Estimates from a network trained on simulations for known or invented materials (not simulated directly).

We ran ML-r²SCAN on Sb/Hf site exchange in Hf5Sb (Cmmm) (charge: 0) and found that its antisite pair formation energy (nearby sites) is 1.22 eV.
We ran ML-r²SCAN on Al/Ni site exchange in AlNiSc (P-62m) (charge: 0) and found that its antisite pair formation energy (nearby sites) is 1.09 eV.
We ran ML-r²SCAN on Co and Ni on each other's sites in CoNi7Si8 (P-1) (charge: 0) and found that its antisite pair formation energy (nearby sites) is 0.00 eV.
When Al and Mo on each other's sites in MoAlSi (Cmcm) (charge: 0) is calculated with ML-r²SCAN, the antisite pair formation energy (nearby sites) is 2.53 eV.
We ran ML-r²SCAN on C/N site exchange in Sc5C4N (Immm) (charge: 0) and found that its antisite pair formation energy (nearby sites) is -0.25 eV.
When Si/Sr site exchange in SrRa2Si2O8 (I-4m2) (charge: 0) is calculated with ML-r²SCAN+U, the antisite pair formation energy (nearby sites) is 6.43 eV.
When Ga/Ag site exchange in chalcopyrite silver gallium telluride (charge: 0) is calculated with ML-r²SCAN, the antisite pair formation energy (nearby sites) is 0.83 eV.
When Mg/Ti site exchange in Ti5MgO11 (Pnma) (charge: 0) is calculated with ML-r²SCAN, the antisite pair formation energy (nearby sites) is 0.50 eV.
When Y/Zn site exchange in Ga2Zn2YSr (P-3m1) (charge: 0) is calculated with ML-r²SCAN, the antisite pair formation energy (nearby sites) is 2.33 eV.
When Fe/Ti site exchange in L21 GaTiFe2 (charge: 0) is calculated with ML-r²SCAN, the antisite pair formation energy (nearby sites) is 0.44 eV.
We ran ML-r²SCAN on Mg/Ba site exchange in BaMgS2O8 (R-3) (charge: 0) and found that its antisite pair formation energy (nearby sites) is 3.36 eV.
When Ir/La site exchange in Pd5Ir5La6Sr4 (Cmm2) (charge: 0) is calculated with ML-r²SCAN, the antisite pair formation energy (nearby sites) is 3.41 eV.
When Si/Cu site exchange in ZrCu2Si (Fm-3m) (charge: 0) is calculated with ML-r²SCAN, the antisite pair formation energy (nearby sites) is 0.99 eV.
When Se/Cd site exchange in cadmium selenide (CdSe) (Pbca) (charge: 0) is calculated with ML-r²SCAN, the antisite pair formation energy (nearby sites) is 3.62 eV.
When Mg/Sn site exchange in Sn2NiMg8 (Immm) (charge: 0) is calculated with ML-r²SCAN, the antisite pair formation energy (nearby sites) is 0.93 eV.
We ran ML-r²SCAN on N/Br site exchange in Zr2NBr (P63/m) (charge: 0) and found that its antisite pair formation energy (nearby sites) is 3.18 eV.